compound	symmetry	method	remark	result
MgZr4Pd5 intermetallic	P4/mmm	ML-r²SCAN	-	plasma energy 5.0 eV
ZnTe0.625S0.375/MgS heterojunction, (001) orientation, at the in-plane lattice constant of InP	-	ML-HSE06 + spin-orbit coupling	this method failed a lab check	barrier height for electrons going from the first layer to the second layer 0.4 eV
Sc6Ta2C7 (scandium tantalum carbide)	C2/m	ML-r²SCAN	-	estimated E_g 0.0 eV
Er4GeSe3	I4/mmm	ML-r²SCAN	-	shear modulus 54 GPa
AuY on amorphous SiO2	-	ML-r²SCAN	a learned potential made the glass	work of separation W_sep without relaxation 2.0 J m-2
TaCr2B (tantalum chromium boride)	P41	ML-r²SCAN	-	heat of formation -0.2 eV/atom
KNb0.5Ta0.5O3/LaInO3 heterojunction, (001) orientation, at the in-plane lattice constant of BiAl0.5Y0.5O3	-	an ML model of a dielectric-dependent hybrid + spin-orbit coupling	this method failed a lab check	barrier height for electrons going from the first layer to the second layer 1.9 eV
CdSe/Cd0.5Zn0.5Se heterojunction, (001) orientation, at the in-plane lattice constant of InAs0.5P0.5	-	ML-HSE06 + spin-orbit coupling	this method failed a lab check	barrier height for electrons going from the first layer to the second layer 0.3 eV